ML estimates for possibly hypothetical materials

| Compound | Functional | Remark | Conduction band offset Ec(second layer) − Ec(first layer) [eV] |
|---|---|---|---|
| Hg0.125Cd0.875S0.5625Te0.4375/InAs0.375P0.625 heterojunction on a (110) GaAs substrate | ML-HSE06 + spin-orbit coupling | this method failed a lab check | 0.25 |